ML-DFT (r2SCAN) predicts that Sb₃Ta/a-Al₂O₃ (remark: a learned potential made the glass) has an unrelaxed W_sep of 0.23 J m-2.
ML-DFT (r2SCAN) gives a stack with a mixed oxide of niobium (50%) and yttrium (50%) between amorphous SiO₂ and amorphous HfO₂ (remark: a learned potential made the glass; this method failed a lab check; the HfO2 is largely crystalline) a Vth change of -0.198 V.
ML-r²SCAN+rVV10 gives Cu2TeBr6 [R-3] a predicted band gap of 1.41 eV.
ML-DFT (r2SCAN) predicts that Al₀.₈₂Zr₀.₁₈O₀.₆₀₆N₀.₆₅₆ glass (remark: a learned potential made the glass) has a zero-frequency dielectric constant of 12.8.